Estimates for ideal, clean interfaces

compound, theory, remark, work of separation W_sep [J m⁻²]
Im-3m V(100) on Fd-3m MgCu2(111), estimated r2SCAN+rVV10, -, 3.44
YTaO4(001) deposited on SrCu2O2(100), estimated r2SCAN+rVV10, -, 1.24
Fm-3m LaMg3(100) on I4/mmm NbGa3(112), estimated r2SCAN+rVV10, -, 2.35
rock-salt NbN(100) deposited on Ca4Sb2O(001), estimated r2SCAN+rVV10, this method failed a lab check: work of separation, 0.89
Fm-3m HoS(100) on P4/nmm LaCuOS(102), estimated r2SCAN+rVV10, this method failed a lab check: work of separation, 1.49
Os(0001) deposited on PtS2(0001), estimated r2SCAN+rVV10, this method failed a lab check: work of separation, 1.65
rhombohedral LaAlO3(11-20) deposited on YNiSb(110), estimated r2SCAN+rVV10, -, 1.27
YSe(100) deposited on Pb(111), estimated r2SCAN+rVV10, -, 0.76
Hf3Al3C5(0001) deposited on TiTe2(0001), estimated r2SCAN+rVV10, -, 1.56
YAlO3(100) deposited on NaInSe2(01-12), estimated r2SCAN+rVV10, -, 0.71
Pd2B(110) deposited on GaAs(110), estimated r2SCAN+rVV10, this method failed a lab check: work of separation, 1.38
CaCl2(110) deposited on Li2Te(111), estimated r2SCAN+rVV10, -, 0.28
Pt(111)/Pd2Si(11−21), estimated r2SCAN+rVV10, "this method has passed no lab check, and failed one on pairs that react", 3.86
RhTe(10-10) deposited on Cu6Sn5(001), estimated r2SCAN+rVV10, -, 1.26
Cmcm Fe3Al2Si4(021) on Pm-3m LuMg(100), estimated r2SCAN+rVV10, -, 3.48
hexagonal Co(0001) deposited on HfB12(111), estimated r2SCAN+rVV10, -, 5.59
Mo2N(001) deposited on TaRu(110), estimated r2SCAN+rVV10, -, 4.51
HfH2(101) deposited on RuO2(101), estimated r2SCAN+rVV10, -, 3.88
Ca3VN3(100) deposited on monoclinic HfZrO4(001) [ferroelectric hafnia (100)], estimated r2SCAN+rVV10, -, 1.53
CaO(100) deposited on CdAs2O6(10-12), estimated r2SCAN+rVV10, -, 1.11
Pm-3m Ti3AlN(100) on P63/mmc BaAgP(10-10), estimated r2SCAN+rVV10, this method failed a lab check: work of separation, 1.21
HfS3(001) deposited on SrF2(111), estimated r2SCAN+rVV10, -, 0.29
CuZn(110)/ZrO2-ended BaZrO3(001), estimated r2SCAN+rVV10, this method failed a lab check: a work of adhesion's change between two substrates, 0.99
Y(0001)/Hf-ended SrHfO3(101), estimated r2SCAN+rVV10, this method failed a lab check: a work of adhesion's change between two substrates, 1.79